Rough figures, taken from calculations and perturbed at random.

Modelling PdSn on GaN(000-1) (remark: this method failed its lab check) with approximate r2SCAN with HSE06 band edges, one finds that the ΦBp is 1.48 eV.
This section concerns Fe3Al (111) deposited on TiSi2 (001) [Fddd], whose separation work in approximate r2SCAN+rVV10 is about 3.40 J m⁻².
The value we adopt for the approximate HSE06 ΔE for solute transfer (bulk GaN → bulk Al0.25Ga0.75N) of Ge in place of Al or Ga at the interface of Al0.25Ga0.75N on GaN(0001) (2.85×10¹⁴ per cm²) is about 0.08 eV.
Using approximate r2SCAN, we find that the interface segregation energy with respect to a bulk-like site in In0.5Ga0.5As for N substituting for As at the In0.5Al0.5As/In0.5Ga0.5As(001) heterointerface (0.72 x 10^14 cm^-2) is about -0.69 eV.
The approximate HSE06+SOC Ev(first layer) - Ev(second layer) for the junction between GaAs1−xSbx (x = 0.375) and AlAs1−xSbx (x = 0.1875) (substrate: AlAs0.8125Sb0.1875(001)) is about 0.9 eV.
For migration of the Ru_{Mo}–V_{Mo} pair in bcc molybdenum, the solute–vacancy binding energy Eb (Eb > 0 for attraction) at the approximate r2SCAN level of theory is about 0.36 eV.
The short answer is that the approximate HSE06 charge-state transition level (3-/4-) under the CBM for a Si vacancy paired with C substituting for Si in α-quartz silica (remark: C_Si–v_Si(-3) may not be converged; C_Si–v_Si(-4) may not be converged; C_Si–v_Si can rearrange into a lower defect) is about 2.27 eV.
Note that the approximate r2SCAN+rVV10 with HSE06 band edges Ev(bottom layer) - Ev(top layer) for a bilayer with BN on top of MoxW1−xSe2 (x = 0.5) (remark: this method failed a lab check: barrier for holes) is 1.8 eV.
The entry for the junction between Hg0.3125Mg0.6875Se0.8125Te0.1875 and InxAl1−xSb (x = 0.25) (substrate: GaSb(110)) (remark: this method failed a lab check: barrier for electrons) records the approximate HSE06+SOC Ec(second layer) - Ec(first layer) as 0.57 eV.
Entry for β-Al0.75Ga1.25O3/β-AlGaO3 on β-Ga2O3(−201) (remark: this method failed a lab check: barrier for holes): approximate dielectric-dependent hybrid+SOC Ev(first layer) - Ev(second layer) = about 0.1 eV.
Evaluating the Ev(film) - Ev(substrate) for a film of InSb (110) on KAuO2 (011) with approximate r2SCAN+rVV10 with HSE06 band edges gives 2.11 eV.
Using approximate r2SCAN, we find that the ΔE relative to the closest pair (lowest found, q = +1, d = 4.48 Å) for an O vacancy paired with N substituting for O in cubic scandium oxide (Ia-3) is about 0.6 eV.
The predicted Ec(film) - Ec(substrate) for a film of KMgH3 (110) on CuInO2 (11-20), using approximate r2SCAN+rVV10 with HSE06 band edges, is 1.65 eV.
According to approximate HSE06, the interface segregation energy with respect to a bulk-like site in In0.5Ga0.5P for Sc replacing Ga or In at the interface of In0.5Ga0.5P grown on GaAs(001) (1.56 x 10^14 cm^-2) equals about 0.07 eV.
Using approximate HSE06, we find that the charge-state transition level (+/0) under the CBM for Si substituting for Zr paired with Nb substituting for Zr in monoclinic zirconia (P21/c) is about 1.7 eV.
When Ga on Mg's site next to a vacancy of Mg in MgO (Fm-3m) is treated with approximate HSE06, the metastable charge-state transition level (2-/3-) under the CBM is 0.2 eV.
